amorphous silicon aluminum yttrium lanthanum oxynitride (Si0.55Al0.31Y0.1La0.04O1.62N0.103); ML-r²SCAN (remark: a learned potential made the glass); estimated gap with tail states: 3.9 eV
amorphous tantalum scandium lanthanum oxynitride (Ta0.47Sc0.28La0.25O1.244N0.484); ML-r²SCAN (remark: a learned potential made the glass); estimated gap with tail states: 2.9 eV
a-Si0.85Y0.09Ti0.06Ox; ML-HSE06 (remark: a learned potential made the glass); estimated gap with tail states: 5.2 eV
amorphous silicon scandium oxynitride (Si0.87Sc0.13O1.606N0.219); ML-HSE06 (remark: a learned potential made the glass); estimated gap with tail states: 4.8 eV